Output of a DFT surrogate.

Crystal & Space group & System & Theory & Remark & Result \\
\hline
HfGeO4 & I41/a & interstitial Ru & an ML model of the study of a defect (r2SCAN, against HSE06's band edges) & further charges may be stable & defect's formation energy in mid-gap, under the growth that favours it 5.96 eV \\
Pd₅Zr₈ & C2/m & - & ML-DFT (r2SCAN) & - & energy of formation -0.48 eV/atom \\
amorphous In₂₀Si₃₁Te₄₉ & - & - & ML-r2SCAN+rVV10 & a learned potential made the glass & density 4.83 g/cm³ \\
Tl(0001) on GeO2(110) (rutile structure) & - & - & ML-r2SCAN+rVV10 with HSE06 band edges & - & electron barrier 0.34 eV \\
amorphous (HfO₂)₀.₆₉₆(SiO₂)₀.₁₉₉(Ta₂O₅)₀.₀₆₆(La₂O₃)₀.₀₃₉ & - & - & ML-DFT (r2SCAN) & a learned potential made the glass & static dielectric constant 15.8 \\
amorphous La₀.₅Zr₀.₃₁Hf₀.₁₉O₁.₅N₀.₁₆₇ & - & - & ML-DFT (r2SCAN) & a learned potential made the glass & static dielectric constant 24.5 \\
HfC (hafnium monocarbide) & Fm3̄m & neutral vacancy on the hafnium sublattice (VHf), Hf-rich & ML-DFT (r2SCAN) & - & defect formation energy 9.33 eV \\
AlNb₃C₂ & P6₃/mmc & (101̄0) slab & ML-DFT (r2SCAN) & - & adsorption energy of F by r2SCAN -1.97 eV \\
CaNiGe2As2O12 & Immm & - & ML-r2SCAN+U & - & energy of formation -1.69 eV/atom \\
amorphous Si31Sb11Se58 & - & - & ML-r2SCAN with HSE06's shift & a learned potential made the glass; this method failed a lab check & estimated Tauc gap 1.90 eV \\
amorphous Ti₇₅Si₁₈As₇ & - & - & ML-r2SCAN+rVV10 & a learned potential made the glass & Young's modulus 134 GPa \\
PtSc on amorphous HfO2 & - & - & ML-DFT (r2SCAN) & a learned potential made the glass & unrelaxed work of separation 3.13 J/m² \\
RhY₆As₂ & P6̄2m & - & ML-r2SCAN+rVV10 & - & bulk modulus 73 GPa \\
NbP (103) (I4₁md)/AlP (110) (F4̄3m) stack & - & - & ML-r2SCAN+rVV10 & this method failed a lab check & work of separation 1.28 J/m² \\
fcc palladium & - & dilute limit of Ni doping & ML-DFT (r2SCAN) & - & heat of solution from its element 0.03 eV \\
LiNi2AlO6 & P-1 & - & ML-r2SCAN+U & without LO-TO splitting & top optical phonon 758 cm-1 \\
Ga6Ge4Se3S4 & P212121 & (013) surface & ML-RPBE & - & adsorption energy of N by RPBE 1.07 eV \\
CdTe (110)–TiOs interface & - & - & ML-DFT (r2SCAN) & - & interface energy 1.24 J/m² \\
Zn₂V₄NbHf & Pmmn & - & ML-DFT (r2SCAN) & - & estimated band gap 0.00 eV \\
WSnSrO₆ & P312 & - & ML-DFT (r2SCAN) & - & bulk modulus 99 GPa \\
TaYSe₄ & P2/m & - & ML-r2SCAN+rVV10 & without LO-TO splitting & top optical phonon 244 cm-1 \\
ScGa₃P₄ & P4̄3m & phosphorus-on-scandium antisite defect (PSc) & ML-DD-RSH-CAM & further charges may be stable & transition level above valence band (0/-1) 2.04 eV \\
Pd in Ti at 900 K & - & - & ML-DFT (r2SCAN) & - & free energy of segregation to grain boundaries -0.32 eV \\
V₃Si (100) (Pm3̄n)/Ba₂ZrO₄ (001) (I4/mmm) interface & - & - & ML-r2SCAN+rVV10 with HSE06 band edges & this method failed a lab check & electron barrier 0.53 eV \\
Hf3CuO & Cmcm & (130) surface & ML-RPBE & - & adsorption energy of O by RPBE -2.96 eV \\
AmBiRa₂O₆ & I4/mmm & - & ML-DFT (r2SCAN) & - & hole mass 1.67 m_e \\
Ga₄Y₂O₉ & C2/m & (100) slab & ML-DFT (r2SCAN) & - & ionization energy 6.55 eV \\
Mo₁₂InGa₇O₄₈ & Cm & - & ML-hybrid DFT (HSE06) & - & estimated band gap 5.11 eV \\
CaMgSi (calcium magnesium silicide) & P4/nmm & (001) slab & an ML model of the study of adsorption in HSE06 (starting from r2SCAN+rVV10's structures) & - & adsorption energy of O by HSE06 -0.46 eV \\
SbP₃Se₉ & Cc & - & ML-r2SCAN+rVV10 & - & estimated band gap 1.46 eV \\
amorphous Si35Ti34Tm31 oxide & - & - & ML-hybrid DFT (HSE06) & a learned potential made the glass & estimated gap with tail states 4.52 eV \\
LiO (0001) (P6₃/mmc)/Mg₂Sn (110) (Fm3̄m) stack, coincidence cell 2 & - & - & ML-r2SCAN+rVV10 & this method failed a lab check & work of separation 2.75 J/m² \\